- Zn₂SiSe₄ [I4̄2m, tetragonal], (101) slab: ML-r2SCAN surface energy 0.38 J/m²
- YTiMnGe₂ [I4̄m2, tetragonal], (100) slab: ML-RPBE adsorption energy of N by RPBE -1.81 eV